Output of a DFT surrogate for real and hypothetical materials

We ran ML-r²SCAN on Ti3Ir2SnO [Fd-3m] and found that its Fermi-level spin polarization is 12 %. We ran ML-r²SCAN on ZnIn2PdRh [Cccm] and found that its transverse sound velocity is 2.06 km/s.